In place of calculations or measurements, all entries below give a machine-learned model's estimate of what the named method would yield. Some random noise has been added.

The binding energy of the complex (neutral pair from neutral constituents, isolated defects minus complex) that ML-estimated HSE06 assigns to a vacancy of Si next to interstitial Cu in HfSiO4 (I41/amd) is 8.6 eV.
Checked the ML-estimated HSE06 binding energy of the complex (positive = bound) for neutral pair from neutral constituents for La on Be's site next to Si on Be's site in wurtzite BeO (P63mc) and got -0.4 eV.
Next is a Re–Cl defect pair (Re_Al–Cl_O) in θ-alumina (C2/m, No. 12), where ML-estimated HSE06 puts the binding energy (positive if they attract) (between neutral defects) at 0.7 eV.
Method: ML-estimated HSE06; property: binding energy E_b for neutral pair from neutral constituents (isolated defects minus complex); structure: a vacancy of P next to Au on Ga's site in zinc-blende GaP (F-43m); value: 2.7 eV.
Question: For an added platinum atom on top of the layer as a nearest neighbour of arsenic at a site normally held by Se in monolayer molybdenum diselenide, what is the pair binding strength (energy by which the neutral pair lies below its separate neutral constituents) in ML-estimated HSE06? Answer: about 2.0 eV.
For the S_i-As_S complex in molybdenite (MoS2) (P63/mmc, #194), the ML-estimated HSE06 pair binding energy for neutral defects (energy released on pairing) is 0.2 eV.
For the pairing energy (positive means attraction) for neutral defects of Ba_Ti-Zr_Ti in rutile (titanium(IV) oxide), ML-estimated HSE06 yields -0.3 eV.
For reference, the ML-estimated HSE06 binding energy Eb for neutral defects (> 0 is attractive) for a nearest-neighbor Cr_i–Ag_La pair in hexagonal La2O3 is 5.8 eV.
For the binding energy (isolated defects minus complex) for neutral defects of substitutional arsenic on the carbon site complexed with substitutional rhenium on the silicon site (AsC–ReSi) in 3C-SiC, ML-estimated HSE06 yields 1.9 eV.
For reference, the ML-estimated HSE06 binding energy (positive if they attract) (between neutral defects) for a carbon–ruthenium defect pair (C_Zr–Ru_i) in monoclinic zirconia (#14) is 3.0 eV.
